Rough figures, taken from calculations and perturbed at random.

Turning to substitutional Pb on the Ge site at the GaAs/Ge(001) interface (sheet concentration of 1.55×10¹⁴ atoms/cm²), the approximate DFT-r2SCAN change in the band discontinuities (GaAs minus germanium) amounts to about 0.04 eV.
When the Al-for-Si substitution in layer 2 of a-Ti<sub>0.62</sub>(Si,Ge)0.38/Si<sub>0.5</sub>Ge<sub>0.5</sub> interface sample 3 (site 1, NN: 1 Ge + 3 Si) is treated with approximate HSE06 + SOC, the bulk-to-site segregation energy is about -0.50 eV.
The approximate DFT-r2SCAN result for the site energy w.r.t. the main interface site (substituting for Ga, 1st GaAs atomic layer) of boron sitting on gallium or indium sites where the In<sub>0.25</sub>Ga<sub>0.75</sub>As layer meets the underlying GaAs(001) (sheet concentration of 1.56×10¹⁴ atoms/cm²) is 0.11 eV.
For reference, the approximate DFT-r2SCAN impurity-vacancy binding energy (positive for attraction) for Mg migration by the vacancy mechanism in Mo (Im-3m, bcc, on Mo's site, paired with a vacancy of Mo) is about 0.17 eV.
Approximate DFT-HSE06 | a silicon–nitrogen defect pair (Si<sub>C</sub>–N<sub>C</sub>) in 4H-silicon carbide | metastable (0/+1) donor level below the conduction band | 0.06 eV
The table lists the approximate DFT-r2SCAN (0/+2) transition level above the valence band for a hydrogen–hydrogen defect pair (H<sub>i</sub>–H<sub>i</sub>) in 2H-tungsten diselenide as about 0.21 eV.
In the case of R-3m RbNdO2(0001) on R-3m Bi2Se3(0001) (remark: 4f levels left out), the VBO (film − the substrate) from approximate r2SCAN+rVV10 with HSE06 band edges is 0.43 eV.
Our approximate DFT-HSE06 estimate of the site energy w.r.t. the main interface site (substituting for Ga, 4th GaSb atomic layer) for Si in place of Ga at the interface of InAs on GaSb(001) (1.33×10¹⁴ per cm²) is about -0.04 eV.
